# Properties predicted by machine learning for known or invented materials (not calculations)

At the ML-r2SCAN with HSE06 band edges level, P_N in rhombohedral MgB₉N (R3̄m) (remark: further charges may be stable) shows a transition level above valence band (+1/0) of 0.27 eV.
At the ML-r²SCAN level, Ca2CdO3 (Immm) (at 300 K) shows an isotopically pure lattice thermal conductivity of 10.8 W/(m K).